Machine-learning estimates, not calculations

## zinc-blende gallium(III) arsenide, defect pair of potassium in an interstitial position and hydrogen in an interstitial position
surrogate HSE06 results
binding energy (positive if they attract) (H_i(-1) + K_i(+1) → H_i–K_i(0)): 0.7 eV

## A-lanthanum(III) oxide, defect pair of a niobium-on-lanthanum substitution and a carbon-on-lanthanum substitution
estimated HSE06 results
binding energy (positive if they attract) (C_La(-4) + Nb_La(0) → C_La–Nb_La(-4)): 1.41 eV

## monoclinic hafnium dioxide, defect pair of a hafnium vacancy defect and a lanthanum-on-hafnium substitution
ML-HSE06 results
remark: shallow levels aren't counted
transition level above valence band (0/-1): 1.12 eV

## SiC (P63mc), As migration by the interstitial mechanism, 4H, charge -1
ML-r2SCAN results
migration barrier: 1.9 eV

## zinc-blende ZnSe (F-43m), Na on Zn's site next to interstitial Se
ML-HSE06 results
remark: shallow levels aren't counted
transition level below conduction band (+1/0): 1.76 eV

## bixbyite indium sesquioxide, defect pair of iron in an interstitial position and copper in an interstitial position
surrogate HSE06 results
remark: shallow levels aren't counted
transition level above valence band (+5/+4): 0.41 eV

## w-aluminium nitride, defect pair of an iron-on-aluminum substitution and a carbon-on-nitrogen substitution
ML-HSE06 results
binding energy (positive if they attract) (C_N(+1) + Fe_Al(0) → C_N–Fe_Al(+1)): 0.87 eV

## hexagonal gallium(III) nitride, defect pair of a tungsten-on-gallium substitution and a hafnium-on-gallium substitution
surrogate HSE06 results
remark: shallow levels aren't counted
transition level above valence band (+4/+3): 0.71 eV

## boron nitride (BN) (F-43m), defect pair of a fluorine-on-nitrogen substitution and a fluorine-on-nitrogen substitution
ML-predicted HSE06 results
binding energy (positive if they attract) (F_N(0) + F_N(0) → F_N–F_N(0)): 1.8 eV

## beta-trisilicon tetranitride, defect pair of a scandium-on-silicon substitution and a hafnium-on-silicon substitution
ML-predicted HSE06 results
binding energy (positive if they attract) (Hf_Si(0) + Sc_Si(0) → Hf_Si–Sc_Si(0)): 0.16 eV

## rutile SnO2 (P42/mnm), Ag on Sn's site next to F on O's site
estimated HSE06 results
binding energy (positive if they attract) (Fermi level at mid-gap): 1.5 eV

## α-quartz silicon dioxide, defect pair of hydrogen in an interstitial position and a selenium-on-oxygen substitution
estimated HSE06 results
binding energy (positive if they attract) (Se_O(+1) + H_i(+1) → Se_O–H_i(+2)): -0.92 eV

## diamond cubic elemental silicon (Fd-3m), defect pair of chromium in an interstitial position and chromium in an interstitial position
ML-predicted HSE06 results
binding energy (positive if they attract) (Cr_i(+1) + Cr_i(+1) → Cr_i–Cr_i(+2)): 0.21 eV

## α-quartz germanium oxide, migration of the platinum interstitial, charge state +1
estimated HSE06 results
migration barrier: 0.73 eV

## ordered ferroelectric Hf0.5Zr0.5O2, migration of the nitrogen interstitial, charge state +1
ML-predicted HSE06 results
migration barrier: 1.47 eV

## baddeleyite (zirconium oxide), defect pair of a titanium-on-zirconium substitution and a titanium-on-zirconium substitution
ML-HSE06 results
remark: shallow levels aren't counted
transition level above valence band (-1/-2): 3.96 eV

## 2H-molybdenum(IV) sulfide, defect pair of hydrogen in an interstitial position and a beryllium-on-molybdenum substitution
ML-predicted HSE06 results
binding energy (positive if they attract) (Fermi level at the valence band's top): 1.01 eV

## periclase (magnesia), defect pair of a lanthanum-on-magnesium substitution and a lanthanum-on-magnesium substitution
estimated HSE06 results
binding energy (positive if they attract) (Fermi level at the valence band's top): -0.45 eV

## CuAu-I ordered In0.5Ga0.5As (P-4m2), defect pair of nickel in an interstitial position and a zinc-on-gallium substitution, long-range-ordered alloy
ML-estimated HSE06 results
binding energy (positive if they attract) (between neutral defects): 0.64 eV

## Y2O3 (Ia-3), Ti migration by the vacancy mechanism, bixbyite, on Y's site, paired with a vacancy of Y, charge -4
surrogate r2SCAN results
migration barrier: 2.54 eV

## fcc iridium, Vac_Ir-mediated Pt_Ir diffusion
ML-predicted r2SCAN results
migration barrier: 2.44 eV

## orthorhombic disilicon dinitride oxide, migration of the phosphorus interstitial, charge state +5
estimated r2SCAN results
migration barrier: 2.18 eV

## indium gallium zinc oxide (InGaZnO4) (P2/m), defect pair of a sulfur-on-oxygen substitution and a beryllium-on-indium substitution, long-range-ordered alloy
estimated HSE06 results
remark: shallow levels aren't counted
transition level above valence band (+3/+1): 1.22 eV

## rhombohedral lanthanum aluminum oxide, defect pair of a nitrogen-on-oxygen substitution and a cadmium-on-lanthanum substitution
ML-estimated HSE06 results
binding energy (positive if they attract) (Cd_La(+1) + N_O(+4) + h⁺ → Cd_La–N_O(+6)): 1.21 eV